Rough figures, taken from calculations and perturbed at random

approximate HSE06 gives a complex of a Sr-for-Hf substitution and a H interstitial in monoclinic hafnium(IV) oxide (P2₁/c, No. 14) (remark: the host may rearrange around Sr_Hf–H_i(+2); a lower state of Sr_Hf–H_i(+2) may be missing; the host may rearrange around Sr_Hf–H_i(+1)) a charge-state transition level (+1/+2) referenced to the VBM of 0.21 eV.

approximate HSE06 predicts that a complex of an Al-for-Si substitution and a Si antisite on the C site in 4H-carborundum has a charge-state transition level (-1/0) referenced to the VBM of 0.96 eV.